Output of a DFT surrogate (not first-principles results):

rhombohedral Pd3S2 (R32, rhombohedral); ML-r2SCAN; reflectance at 633 nm 59.5 %
trigonal TiBAsO5 (P3_121, trigonal); ML-r2SCAN; estimated direct gap E_g,dir with spin-orbit coupling included 3.44 eV
CdTe/InP heterojunction on a (001) InP substrate; ML-HSE06 with spin–orbit coupling; estimated E_g(CdTe) 0.85 eV
rhombohedral Ca5PdPt4 (R3m, rhombohedral); ML-r2SCAN; CIE 1976 lightness 82.3